ZrTaSi [Pnma], neutral Zr vacancy defect (VZr), zirconium chemical potential at its upper limit; ML-r²SCAN; defect formation enthalpy ΔH$_{f}$: 4.21 eV
CaZnPdF$_{6}$ [P$\bar{3}$1c], neutral F vacancy defect (VF), fluorine chemical potential at its upper limit; ML-r²SCAN; defect formation enthalpy ΔH$_{f}$: 4.43 eV
Li$_{3}$CdAsS [R$\bar{3}$m], neutral S vacancy defect (VS), sulfur chemical potential at its upper limit; ML-r2SCAN+rVV10; defect formation enthalpy ΔH$_{f}$: 5.02 eV
CeMnRuGe$_{2}$ [I$\bar{4}$m2], neutral Ce vacancy defect (VCe), cerium chemical potential at its upper limit; ML-r²SCAN; defect formation enthalpy ΔH$_{f}$: 4.14 eV